Learned estimates of DFT results for known or invented materials

When boron silicon strontium phosphorus oxynitride glass (Si/(B+Si+Sr+P) = 0.35, Sr/(B+Si+Sr+P) = 0.24, P/(B+Si+Sr+P) = 0.03, N/(N+O) = 0.05) is calculated with ML-DFT (r2SCAN) (remark: a learned potential made the glass), the static dielectric constant is 6.48.

We ran ML-DFT (r2SCAN) on Zr3RhO (P-62m) and found that its energy of formation is -1.49 eV per atom.

We ran ML-r2SCAN+rVV10 with HSE06 band edges on the GeO2(110) (rutile structure)–CuAu(101) interface and found that its electron barrier is 0.52 eV.

When Va_O in tetragonal GdNbO4 is calculated with ML-r2SCAN with HSE06 band edges (remark: further charges may be stable), the transition level above valence band (+1/0) is 3.99 eV.

We ran ML-DFT (r2SCAN) on Va_Co^{0} in monoclinic CoAuTe4 (C2/m, No. 12) (Co-rich) and found that its defect formation energy is 1.38 eV.

We ran ML-r2SCAN+rVV10 with HSE06 band edges on Cmcm CaPtO3(110) on Pnna GeAsSe(001) and found that its valence offset (film less substrate) is 0.17 eV.

When Cd0.4375Zn0.5625S/Zn0.6875Mg0.3125S0.5625Se0.4375, coherently strained to (001)-oriented GaAs is calculated with ML-HSE06 + SOC (remark: this method failed a lab check), the electron barrier from the first layer into the second is 0.51 eV.

When InAs/Al0.5625Ga0.4375Sb on Ge(110) is calculated with ML-HSE06 + SOC (remark: this method failed a lab check), the hole barrier from the first layer into the second is -0.52 eV.

When phosphorus oxynitride glass (N/(N+O) = 0.72) is calculated with ML-DFT (r2SCAN) (remark: a learned potential made the glass), the static dielectric constant is 7.27.

When triclinic B20H14N6CoS4 (P-1, No. 2) is calculated with ML-hybrid DFT (HSE06), the predicted band gap is 2.77 eV.

We ran ML-DFT (LDA) on the (001) facet of orthorhombic CsAsS (Pnma, No. 62) and found that its ionization potential is 3.71 eV.

When the TiSi(110) (FeB structure)–Mo(110) interface is calculated with ML-r2SCAN+rVV10 (remark: this method failed a lab check), the work of separation is 3.95 J/m².